Machine-learning estimates for known or invented materials:

crystal  symmetry  theory  ΔH_f [eV atom⁻¹]
Ba2Cu3GaFe4  Fm-3m  ML-r2SCAN  0.19